Properties predicted by machine learning for known or invented materials

| crystal | symmetry | method | n(0) |
|---|---|---|---|
| Pa10Sn2Hg3O30 | Immm | ML-r2SCAN shifted to the HSE06 gap | 2.27 |
| C18H48Ge5 | R3 | ML-r2SCAN+rVV10 shifted to the HSE06 gap | 1.70 |
| VFeP₂BrO₆ | P2₁/m | ML-r2SCAN+U shifted to the HSE06 gap | 1.78 |
| Pr₂MgTiO₆ | P2₁/c | ML-r2SCAN shifted to the HSE06 gap | 2.10 |
| C₁₅H₁₂N₂O₃ | P2₁ | ML-r2SCAN+rVV10 shifted to the HSE06 gap | 1.83 |
| ThGa6P2O16 | C2/c | ML-r2SCAN shifted to the HSE06 gap | 1.84 |
| AlPaO₄ | Im-3m | ML-r2SCAN shifted to the HSE06 gap | 2.01 |
| Rb₂SiS₄ | C2/m | ML-r2SCAN+rVV10 shifted to the HSE06 gap | 1.97 |
| Ge₉Si | I-4m2 | ML-r2SCAN shifted to the HSE06 gap | 3.85 |
| Na₄Tl₃AlO₈ | R-3m | ML-r2SCAN shifted to the HSE06 gap | 2.06 |
| K4NaI5 | P42/m | ML-r2SCAN+rVV10 shifted to the HSE06 gap | 1.77 |
| MgCd₂SeS₂ | P-4 | ML-r2SCAN+rVV10 shifted to the HSE06 gap | 2.23 |
| Ge2H4C2Se | P21/c | ML-r2SCAN+rVV10 shifted to the HSE06 gap | 2.21 |
| Cs3NaAg2As2 | Pm | ML-r2SCAN+rVV10 shifted to the HSE06 gap | 2.67 |
| K₃AuH₄ | Pmn2₁ | ML-r2SCAN shifted to the HSE06 gap | 1.86 |
| CsNa2BSe3 | Pmmn | ML-r2SCAN+rVV10 shifted to the HSE06 gap | 1.99 |